Estimated by a model fitted to DFT

Tl(0001) on Li-ended LiAlO2(101) (γ-LiAlO2 structure) by estimated r2SCAN+rVV10 (remark: this method failed a lab check: a work of adhesion's change between two substrates) => reversible work per unit area to separate the interface into two free surfaces 0.37 J/m^2